This document contains no calculations or measurements, only machine-learned estimates of what each named method would give. Some random noise has been added.

Result for the TiAl(101)/Ti-ended Ti2SnC(0001) (211 MAX structure) interface with 1.4e15 Ti atoms per square centimetre (remark: this method has passed no lab check, and failed one on pairs that react), ML-estimated r2SCAN+rVV10 level, relaxed work of separation: 4.4 J/m2.
The ML-estimated HSE06 prediction for the binding energy (neutral pair relative to its separate neutral parts, positive if bound) of a pair of adjacent defects in SiGe (F-43m) comprising Ba substituting for Si and the H-on-Ge substitution is 3.1 eV.
Property: pair binding energy; system: a defect pair in 3C-SiC with Sr occupying one Si site next to an interstitial Ag atom (remark: all defects neutral); ML-estimated HSE06 value: 2.7 eV.
Evaluating the work of separation after relaxation for B-type pentoxide-type Nb2O5(110) covered first with H at a coverage of 0.67 ML and then with Ir(111) (remark: not checked against measurements) with ML-estimated r2SCAN gives about 0.61 J/m².
For reference, the ML-estimated r2SCAN work of separation after relaxation for an overlayer of RuAl(110) on rhombohedral MoB2-type MoB2(10-14) with 5.3e14 atoms/cm² of Mg at the buried interface (remark: not checked against measurements) is 1.99 J/m².
According to ML-estimated HSE06, the interstitial binding energy (relative to the existing neutral cluster and a distant neutral interstitial, positive if bound) for a single Nb interstitial held at a monovacancy with two Zn substituted in its first shell in Ge equals 2.4 eV.
Applied to the Os(0001)/delafossite-type PtCoO2(01-12) interface after the addition of C impurities at 5.8e14 cm⁻² (remark: not checked against measurements), ML-estimated r2SCAN gives the work of separation (relaxed, with the impurity staying on whichever surface gives the lower energy) as about 0.8 J/m2.
In ML-estimated HSE06, the neutral-pair binding energy (positive when the pair is more stable than its separate neutral parts) associated with N substituting for P adjacent to the Ag_i defect in InP (F-43m) is 0.4 eV.
Applied to Hf at a site normally held by Si next to a single H interstitial in silicon, ML-estimated HSE06 gives the association energy (energy released on pairing, with all species neutral) as about 1.06 eV.
We consider a defect pair in germanium with a single Zr interstitial next to one Au atom in place of a host Ge atom, for which the ML-estimated HSE06 association energy (energy released on pairing, with all species neutral) is about 1.4 eV.
ML-estimated HSE06 predicts the pair binding energy (neutral charge states, negative if unbound) for the F_P substitutional defect in the first coordination shell of the B_i defect in InP (F-43m) to be 2.3 eV.
ML-estimated HSE06 puts the trapping energy (energy released when the neutral cluster binds one more neutral interstitial) for the Ag interstitial bound to a single N4V defect in silicon at about 2.35 eV.
With ML-estimated r2SCAN+rVV10, the relaxed separation energy per unit area for an interface holding 5.8 atoms of H per square nanometre between Os(0001) and delafossite-type PdCoO2(01-12) (remark: this method has passed no lab check, and failed one on pairs that react) is 2.09 J/m2.
We consider the nearest-neighbour pair of one B atom adsorbed on the sheet and Se at a site normally held by Mo in monolayer MoTe2, for which the ML-estimated HSE06 binding energy (energy released when two neutral defects form a neutral pair) is about 0.76 eV.
